Machine-learning estimates, not calculations

## zinc-blende indium(III) phosphide (F$\bar{4}$3m), complex of Ga substituting for P and Te substituting for P (Ga$_{P}$–Te$_{P}$)
surrogate HSE06 hybrid DFT results
association energy for Fermi energy at the valence band edge (> 0 is attractive): -0.24 eV

## 3C-silicon carbide, complex of S substituting for Si and the Co interstitial (S$_{Si}$–Co$_{i}$)
ML-predicted HSE06 hybrid DFT results
association energy for Fermi energy at the valence band edge (> 0 is attractive): -1.81 eV

## baddeleyite-type hafnia, complex of an O monovacancy and the Ni interstitial (V$_{O}$–Ni$_{i}$)
ML-HSE06 hybrid DFT results
association energy for (V$_{O}$-Ni$_{i}$)′ from V$_{O}$′ + Ni$_{i}^{×}$ (> 0 is attractive): 1.43 eV

## cubic Y2O3 (Ia-3), Hf on Y's site next to Ti on Y's site
ML-predicted HSE06 hybrid DFT results
association energy for (Hf$_{Y}$-Ti$_{Y}$)′ from Hf$_{Y}^{×}$ + Ti$_{Y}$′ (> 0 is attractive): 0.29 eV

## monoclinic zirconium dioxide, complex of Sc substituting for Zr and interstitial O (Sc$_{Zr}$–O$_{i}$)
ML-HSE06 hybrid DFT results
association energy for (Sc$_{Zr}$-O$_{i}$)$^{×}$ from Sc$_{Zr}$′ + O$_{i}^{•}$ (> 0 is attractive): 0.54 eV

## beta-gallium(III) oxide, complex of the H interstitial and the Ni interstitial (H$_{i}$–Ni$_{i}$)
estimated HSE06 hybrid DFT results
association energy for (H$_{i}$-Ni$_{i}$)$^{•••}$ from H$_{i}^{•}$ + Ni$_{i}^{••}$ (> 0 is attractive): -0.66 eV

## cubic diamond (carbon), complex of P on a lattice site and the Cu interstitial (P$_{C}$–Cu$_{i}$)
ML-predicted HSE06 hybrid DFT results
association energy for (P$_{C}$-Cu$_{i}$)′ from P$_{C}^{×}$ + Cu$_{i}$′ (> 0 is attractive): 1.67 eV

## α-Al2O3 (R-3c), interstitial Cu next to interstitial Mn
ML-estimated HSE06 hybrid DFT results
association energy for neutral pair from neutral constituents (> 0 is attractive): 2 eV

## rhombohedral LAO (R$\bar{3}$c), complex of Zn substituting for Al and Zr substituting for La (Zn$_{Al}$–Zr$_{La}$)
ML-HSE06 hybrid DFT results
association energy for Fermi energy at mid-gap (> 0 is attractive): 0.36 eV

## ceria (cerium dioxide), complex of Lu substituting for Ce and the Be interstitial (Lu$_{Ce}$–Be$_{i}$)
ML-HSE06 hybrid DFT results
association energy for Fermi energy at mid-gap (> 0 is attractive): 0.77 eV

## w-aluminum nitride, complex of Ge substituting for Al and the Li interstitial (Ge$_{Al}$–Li$_{i}$)
ML-HSE06 hybrid DFT results
association energy for (Ge$_{Al}$-Li$_{i}$)$^{×}$ from Ge$_{Al}$′ + Li$_{i}^{•}$ (> 0 is attractive): 1.19 eV

## alpha-gallium(III) nitride, complex of Cu substituting for Ga and Mg substituting for Ga (Cu$_{Ga}$–Mg$_{Ga}$)
ML-predicted HSE06 hybrid DFT results
association energy for Fermi energy at the conduction band edge (> 0 is attractive): -0.91 eV